Surrogate-model predictions

At the ML-estimated HSE06 level, the nearest-neighbour configuration of C occupying one O site and the Be_i defect in rhombohedral perovskite LaAlO3 shows a complex binding energy with E_F at mid-gap of 1.22 eV.

According to ML-predicted HSE06, the 1NN complex of a single As atom replacing P with the As_P substitutional defect in zinc-blende GaP (space group F-43m) has a neutral-state association energy of -0.02 eV.

At the surrogate HSE06 level, a nearest-neighbor pair of Fe at a Hf site and an Al atom occupying a Zr site in Hf0.5Zr0.5O2 in hafnia's polar orthorhombic form, with Hf and Zr in alternate (001) planes shows a binding energy (positive if they attract) (between neutral defects) of 0.51 eV.

According to estimated HSE06, the Na_i defect adjacent to Ga substituting for Ge in rutile GeO2 (space group P42/mnm) has a defect-pair binding energy for Ga_Ge(-1) + Na_i(+1) → Ga_Ge–Na_i(0) of 0.53 eV.

At the estimated HSE06 level, an O_In substitution paired with a F_i interstitial in cubic In2O3 (remark: shallow levels aren't counted) shows a thermodynamic charge transition level (+2/+1) from the valence band of 0.41 eV.

According to ML-predicted HSE06, the Ag_Sn-O_i pair in rutile SnO2 has an association energy for Ag_Sn(-2) + O_i(0) → Ag_Sn–O_i(-2) of 1.02 eV.

According to surrogate HSE06 hybrid DFT, interstitial Fe next to interstitial vanadium (V, which isn't a vacancy) in diamond cubic Si (space group Fd-3m) has a binding energy (positive if they attract) (Fermi level at the conduction band's bottom) of 0.74 eV.

According to estimated HSE06, Li on the Hf sublattice next to the Cu interstitial in monoclinic HfO2 has a binding energy, neutral complex from neutral partners of 7.24 eV.

According to ML-HSE06, C on Mo's site next to Y on Mo's site in molybdenite (MoS2) (space group P63/mmc) has a binding energy of the neutral pair of 1.13 eV.

According to ML-estimated HSE06, the Al_Ga-W_Ga complex in wurtzite GaN has an association energy for Al_Ga(0) + W_Ga(+3) → Al_Ga–W_Ga(+3) of -0.14 eV.

At the surrogate r2SCAN level, migration of interstitial Ni in SiGe (space group F-43m) (ordered zinc-blende, charge +1) shows a migration enthalpy of 0.32 eV.

At the ML-HSE06 level, Bi on C's site next to Mo on Si's site in 4H-SiC (space group P63mc) (remark: shallow levels aren't counted) shows a +3/+2 level relative to the VBM of 0.25 eV.

At the estimated HSE06 level, one Hf atom in place of a host Ga atom as a nearest neighbour of one Si atom in place of a host Ga atom in zinc-blende GaAs (remark: shallow levels aren't counted) shows a E(+1/0) − E_VBM of 1.33 eV.

According to ML-predicted r2SCAN, interstitial Pd [+2] in fluorite CaF2 has a migration barrier of 2.08 eV.

At the ML-HSE06 level, an extra Ni atom between lattice sites as a nearest neighbour of N at a site normally held by O in anatase TiO2 shows a binding energy (positive if they attract) (N_O(-1) + Ni_i(0) → N_O–Ni_i(-1)) of 0.29 eV.

According to estimated HSE06, Fe on Al's site next to interstitial N in wurtzite AlN (space group P63mc) has a pair binding energy (Fe_Al(-1) + N_i(-3) → Fe_Al–N_i(-4)) of -0.54 eV.